Estimated by a model fitted to DFT

{"formula": "HfO2", "sg": "Pca21", "case": "Li on Hf's site next to interstitial Fe", "xc": "estimated HSE", "Eb (Li(Hf)′′′ + Fe(i)^{••} ⇌ (Li(Hf)-Fe(i))′, energy cost of separating the pair) [eV]": 2.5}